ML-r2SCAN+rVV10 gives Nb (110)/BaWO$_{4}$ (101) (remark: this method failed a lab check) a W$_{sep}$ of 0.8 J/m2.